Provenance: each value below was estimated by a machine-learned model emulating the named method, and none was calculated or measured. Some random noise has been added.

The short answer is that the surrogate HSE06 binding energy (separated minus paired, all defects neutral) for the Bi_O substitutional defect and an extra Cl atom between lattice sites in adjacent positions in the cuprite Cu2O lattice is 0.1 eV.
The pairwise binding energy for the Ga-on-Ge substitution paired with Ag at an interstitial site at nearest-neighbour distance in SiGe (F-43m) (remark: all defects neutral), according to surrogate HSE06, is about 1.7 eV.
Here the pair binding energy (neutral charge states, negative if unbound) for substitutional Li on the Ge site adjacent to Cr at a site normally held by Si in SiGe, ordered as zinc blende (the real alloy is random) is given by surrogate HSE06 as 2.1 eV.
For the interfacial work of separation for an interface holding 6.2e14 P atoms per square centimetre between Au(001) and rutile-type OsO2(110) (remark: this method has passed no lab check, and failed one on pairs that react), the surrogate r2SCAN+rVV10 value is 1.8 J/m².
Note on an interstitial F atom at the interface of amorphous Ti0.8Zr0.2O2 on Ge(001) (remark: an idealized interface; a learned potential made the glass): segregation energy (final minus initial energy as the dopant leaves the semiconductor interior for the best interface site) with surrogate r2SCAN is -0.9 eV.
The surrogate r2SCAN functional places the interfacial segregation energy (energy at the preferred interface site, taking the semiconductor interior as zero) for Zn on a host lattice site at the interface between amorphous Hf0.7Ga0.3O1.85 and SiGe3(001) (remark: an idealized interface; a learned potential made the glass) at -0.71 eV.
Surrogate HSE06 neutral-state binding energy for one F atom in an interstitial position as a nearest neighbour of one Zr atom in an interstitial position in GeO2 (P42/mnm): about 5.13 eV.
For Cd occupying one Ge site in the first coordination shell of P on the Si sublattice in SiGe (F-43m), the defect-pair binding energy (all species neutral, positive for attraction) expected from surrogate HSE06 is 2.01 eV.
The binding energy (neutral pair relative to its separate neutral parts, positive if bound) obtained with surrogate HSE06 for the B_Si substitutional defect paired with F occupying one O site at nearest-neighbour distance in orthorhombic Si2N2O is about 6.1 eV.
The relaxed interfacial work of separation obtained with surrogate r2SCAN for ZrN(110) (rock salt structure) coated with Sr(001), with 4.5e14 Cl atoms per square centimetre at the boundary (remark: not checked against measurements) is 1.4 J/m2.
We report the surrogate r2SCAN+rVV10 relaxed work of adhesion for the interface between Al3Sc(111) and IrO2(100) (rutile structure) containing B at 9.2 atoms per nm² (remark: this method has passed no lab check, and failed one on pairs that react) as 4.05 J/m2.
Surrogate r2SCAN puts the work of separation for a layer of Bi(0001) on a substrate of corundum-type Al2O3(0001) with F at a coverage of 2.29 ML sandwiched between them (remark: not checked against measurements) at 1.3 J/m².
The surrogate HSE06 pairwise binding energy for one Sb atom in place of a host Ge atom and one Mg atom in place of a host Si atom on neighbouring sites in SiGe, ordered as zinc blende (the real alloy is random) (remark: all defects neutral) is 1.6 eV.
The surrogate r2SCAN+rVV10 work of separation for the Pd(111)/SrSnO3(001) (orthorhombic perovskite structure) interface with S impurities at 1.3e15 cm⁻² (remark: this method failed a lab check: a work of adhesion's change between two substrates) is about 0.51 J/m².
The surrogate HSE06 neutral-interstitial binding energy for silicon containing an extra Al atom between lattice sites attached to a vacancy with four B on neighbouring lattice sites is about 4.5 eV.
The value we adopt for the surrogate r2SCAN best-site segregation energy of N on a host lattice site where Pt2Sn3 (relaxed from COD 1522860) meets Si(111) (remark: an idealized interface) is -1.65 eV.
If you need the segregation energy per atom (most stable interface position minus a position inside the semiconductor) for interstitial Ru at the plane of contact between amorphous TiO2 and Si(001) (remark: an idealized interface; a learned potential made the glass), surrogate r2SCAN gives about -0.6 eV.
With surrogate r2SCAN+rVV10, the relaxed work of adhesion for Ta(110) on polar orthorhombic hafnia-type HfO2(110) with B at an areal density of 6.8 nm^-2 where the two meet (remark: this method failed a lab check: a work of adhesion's change between two substrates) is about 2.0 J/m².
